These calculated values have been blurred a little, so none is exact

1. wurtzite GaN, complex of Al replacing a Ga atom and Si replacing a Ga atom: approximate HSE06 binding energy, neutral complex from neutral partners 0.07 eV
2. monoclinic HfO2, interstitial F next to S on the O sublattice: approximate HSE06 (remark: S_O–F_i can rearrange into a lower defect; F_i can rearrange into a lower defect) binding energy of the pair in charge state -1 0.62 eV